{"formula": "BaAgCa₁₀ intermetallic", "sg": "No. 47", "xc": "ML-r2SCAN", "cohesive energy with SOC [eV per atom]": 2.24}
{"formula": "radium tin fluoride (RaSn₂F₁₀)", "sg": "No. 15", "case": "at 300 K", "xc": "ML-r2SCAN", "off-diagonal contribution to lattice thermal conductivity in percent": 27.7}